Recall that the ML-estimated smallest direct gap of Al2BaSe4 is 4.1 electron-volts.